Within ML-hybrid DFT (HSE06), La6Ge2Sb3Te (space group C2/m) is found to have a predicted energy gap of 0.0 eV.

Within ML-hybrid DFT (HSE06), Sr2La2V2SnH12 (space group F-43m) is found to have a predicted energy gap of 1.5 eV.

Within ML-hybrid DFT (HSE06), Sr2Cu4GeSb6 (space group Pbcn) is found to have a predicted energy gap of 0.0 eV.

Al3BiMo2O12 (space group P-1) was studied in ML-hybrid DFT (HSE06), where its predicted energy gap equals 4.0 eV.

Within ML-hybrid DFT (HSE06), C16H10N4 (space group C2) is found to have a predicted energy gap of 3.2 eV.

KHg4Ga5S12 (space group P1) was studied in ML-evGW0, where its predicted energy gap equals 2.9 eV.

Within ML-DD-RSH-CAM with spin-orbit coupling, K2B4N5H (space group Pnma) is found to have a predicted energy gap of 5.6 eV.

Within ML-DD-r2SCANH with spin-orbit coupling, CuYSiSe4 (space group Cmce) is found to have a predicted energy gap of 2.2 eV.

Within ML-hybrid DFT (HSE06), Cs12PaO7 (space group R-3) is found to have a predicted energy gap of 0.0 eV.

AgMgGeO2(BO3) (space group I-4) was studied in ML-hybrid DFT (HSE06), where its predicted energy gap equals 3.5 eV.

CaInP (space group P4/nmm) was studied in ML-hybrid DFT (HSE06), where its predicted energy gap equals 0.0 eV.

Within an ML model of an optimally tuned hybrid, KSc2AgS4 (space group Cmcm) is found to have a predicted energy gap of 2.3 eV.

Within ML-DD-RSH-CAM with spin-orbit coupling, RhPO4 (space group I41/a) is found to have a predicted energy gap of 4.2 eV.

Within ML-hybrid DFT (HSE06), LiTlCe2S4 (space group Cmcm) is found to have a predicted energy gap of 2.2 eV.

Ca4Al7Zn7InPd (space group C2/m) was studied in ML-hybrid DFT (HSE06), where its predicted energy gap equals 0.0 eV.

Mg2Si2AsP3 (space group C2) was studied in ML-G0W0 with spin-orbit coupling, where its predicted energy gap equals 2.2 eV.

AuMo2NbO8 (space group P1) was studied in ML-hybrid DFT (HSE06), where its predicted energy gap equals 1.7 eV.

BaCuS2 (space group P21/c) was studied in ML-hybrid DFT (HSE06), where its predicted energy gap equals 1.5 eV.

Within ML-G0W0 with spin-orbit coupling, K4BeHgGeAs4 (space group Immm) is found to have a predicted energy gap of 1.3 eV.

Within ML-hybrid DFT (HSE06), Ba3Pt2ScFe9 (space group I41/a) is found to have a predicted energy gap of 0.0 eV.

Within ML-HSE06 with spin-orbit coupling, ScCaO4 (space group P2/c) is found to have a predicted energy gap of 3.4 eV.

HfTaMoO6 (space group P-31c) was studied in ML-hybrid DFT (HSE06), where its predicted energy gap equals 3.1 eV.

IOF3 (space group P212121) was studied in ML-GW (G0W0 from r2SCAN), where its predicted energy gap equals 6.3 eV.

ordered Cd0.75Zn0.25Se (space group I-42m) was studied in ML-DD-r2SCANH with spin-orbit coupling, where its predicted energy gap equals 1.9 eV.

Within ML-hybrid DFT (HSE06), NaBiSeO (space group C2/m) is found to have a predicted energy gap of 1.8 eV.

Within ML-hybrid DFT (HSE06), CuNi3Si2 (space group Pmc21) is found to have a predicted energy gap of 0.0 eV.

Within an ML model of an optimally tuned hybrid with spin-orbit coupling, RbZnWN3 (space group I41) is found to have a predicted energy gap of 3.2 eV.

Within ML-GW (G0W0 from r2SCAN), AcZrSc2P4 (space group P31m) is found to have a predicted energy gap of 0.3 eV.

Within ML-hybrid DFT (HSE06), Al3CoCu8Si4Te16 (space group I-42m) is found to have a predicted energy gap of 1.1 eV.

Po16AuZr15O48 (space group P1) was studied in ML-hybrid DFT (HSE06), where its predicted energy gap equals 1.0 eV.

SiF4 (space group Pbcn) was studied in ML-hybrid DFT (HSE06), where its predicted energy gap equals 9.9 eV.

Ag3W10Rh16 (space group I4/mmm) was studied in ML-hybrid DFT (HSE06), where its predicted energy gap equals 0.0 eV.